Estimates, from a fitted model

For each compound: ML-estimated Young modulus [gigapascals]; ML-estimated hardness [GPa]; ML-estimated melting point [K]; ML-estimated formation enthalpy [eV per atom]
LiMn2I4: 22.3 0.9 798 -0.90
Sc2C3Mo: 320 17 2507 -0.61
Mn0.06Fe0.94NiSi: 214 7.4 1398 -0.42
Nb0.22Ta0.78C: 504 17 3903 -0.74
Cr0.9V0.1N: 429 21 2116 -0.77
Ta0.513Nb0.027Cl0.37Al0.09: 97 4.3 1537 -0.86
RuNbV: 253 6.3 1980 -0.27
Na1.96Li0.04PtO3: 117 5.1 1303 -1.34
Cr1.9Mn0.1O3: 284 22 2327 -2.34
BaCuGe: 57 3.1 1167 -0.45
Ca6Gd6O23Sn8: 85 4.8 1585 -2.76
Sr2GeO2Cl2: 57 2.5 1180 -2.60
Hf0.3Nb0.7B2: 547 23 3376 -0.84
Rh0.32Pd0.68: 199 0.8 1816 0.04
TaFeS4 (P42/mnm): 78 3.0 1424 -0.86
Ta2SC: 248 8 2511 -0.89